compound  space group  case  theory  remark  result
SSe5  C2  (100) surface, from the bulk band edges  ML-r2SCAN+rVV10  -  electron affinity 4.10 eV
Cs24Cr7CoO28  P1, no. 1  -  ML-HSE06 hybrid DFT  -  lead of parallel spins over the best other order -2 meV per magnetic atom
B2Fe3N  P63/mmc, no. 194  -  ML-r2SCAN meta-GGA  -  size of the spin polarisation at Fermi level 0.8 %
BaFe2Si2O8  P-1  -  ML-r2SCAN meta-GGA  -  birefringence 0.054
Hf6AlFe3Ir4  I4/mmm, no. 139  -  ML-r2SCAN meta-GGA  -  resistivity times mean free path along worst axis 44.1 ×10⁻¹⁶ Ω m²
Cu11Hg4Sn5Te20  I-42m  -  ML-r2SCAN meta-GGA  -  density 6.51 g/cm³
GaAs0.6875Sb0.3125/AlAs0.6875Sb0.3125 on InP(001)  -  -  ML-HSE06 with spin–orbit coupling  -  predicted first layer's gap 0.62 eV
Ba2MgAs2  Cmc21, no. 36  substitutional K on the Ba site (K_Ba)  ML-HSE06 hybrid DFT  further charges may be stable  transition level below conduction band (0/-1) 1.46 eV